These calculated values have been blurred a little, so none is exact.

At the approximate HSE06 hybrid DFT level, the segregation energy from bulk Si for an interstitial Cl atom at the Si0.5Ge0.5-on-Si(001) interface (1.69×10¹⁴ per cm²) (remark: the alloy is an ordered stand-in) is about 0.03 eV.
What does approximate HSE06 hybrid DFT give for the ΔE_seg (InP bulk → interface) of the fluorine interstitial at the interface between In0.5Al0.5As and the InP(001) substrate (1.43×10¹⁴ per cm²)? -0.79 eV.
Approximate HSE06 hybrid DFT puts the segregation energy from bulk Ge for interstitial Cu at the Ge/Si(001) interface (1.69×10¹⁴ per cm²) (remark: another sort of site lies lower) at about -0.42 eV.
Approximate HSE06 hybrid DFT segregation energy from bulk Si for Ga replacing Ge or Si at the interface between Si0.5Ge0.5 and the Si(001) substrate (1.69×10¹⁴ per cm²) (remark: the alloy is an ordered stand-in): -0.35 eV.
Here the ΔE_seg (GaAs bulk → interface) for the P-on-As substitutional defect at the interface of Al0.25Ga0.75As on (001)-oriented GaAs (1.56×10¹⁴ per cm²) is given by approximate HSE06 hybrid DFT as about 0.0 eV.
In the case of Se in place of As or P at the interface of In0.5Ga0.5As on InP(001) (1.43×10¹⁴ per cm²), the ΔE_seg (InP bulk → interface) from approximate HSE06 hybrid DFT is about -0.1 eV.
In the case of Te in place of As or P at the interface of In0.5Ga0.5As on InP(001) (1.43×10¹⁴ per cm²), the ΔE_seg (In0.5Ga0.5As bulk → interface) from approximate HSE06 hybrid DFT is about 0.13 eV.
With approximate r2SCAN meta-GGA, the segregation energy from bulk Ge for GaAs on Ge(001) with B incorporated on Ge sites at the interface (1.55×10¹⁴ per cm²) is -0.03 eV.
In the approximate r2SCAN meta-GGA description of Si incorporated on Ga or In sites at the In0.5Ga0.5P/GaAs(001) heterojunction interface (0.78×10¹⁴ per cm²), the ΔE_seg (In0.5Ga0.5P bulk → interface) is 0.02 eV.
Within approximate r2SCAN meta-GGA, the ΔE_seg (GaAs bulk → interface) for Te incorporated on As or P sites at the In0.5Ga0.5P/GaAs(001) heterojunction interface (1.56×10¹⁴ per cm²) comes to about -0.06 eV.
The approximate HSE06 hybrid DFT segregation energy from bulk Si for Cl in an interfacial interstitial site of the Si-on-Si0.75Ge0.25(001) heterostructure (1.66×10¹⁴ per cm²) (remark: the alloy is an ordered stand-in) is -0.1 eV.
With the approximate r2SCAN meta-GGA functional, the segregation energy from bulk Si for F as an interstitial at the interface of Si0.75Ge0.25 on Si(001) (1.69×10¹⁴ per cm²) (remark: the alloy is an ordered stand-in) works out to about 0.0 eV.
What does approximate r2SCAN meta-GGA give for the segregation energy from bulk Si of F as an interstitial at the interface of Ge on Si(110) (0.8×10¹⁴ per cm²)? 0.08 eV.
For Ge on (001) Si with B substitution for either Ge or Si at the interface (1.69×10¹⁴ per cm²), approximate HSE06 hybrid DFT gives the segregation energy from bulk Ge as about 0.0 eV.
The value we adopt for the approximate r2SCAN meta-GGA ΔE_seg (In0.5Ga0.5As bulk → interface) of B in place of Ga or In at the interface of In0.5Ga0.5As on InP(001) (0.72×10¹⁴ per cm²) is about -0.32 eV.
This section concerns N replacing Ge or Si at the interface between Si0.5Ge0.5 and the Si(001) substrate (1.69×10¹⁴ per cm²) (remark: another sort of site lies lower; the alloy is an ordered stand-in), whose segregation energy from bulk Si in approximate r2SCAN meta-GGA is -0.18 eV.
If approximate r2SCAN meta-GGA is used for Pb in place of Ge or Si at the interface of Si0.5Ge0.5 on Si(110) (0.6×10¹⁴ per cm²) (remark: the alloy is an ordered stand-in), the resulting ΔE_seg (Si0.5Ge0.5 bulk → interface) is about -0.01 eV.
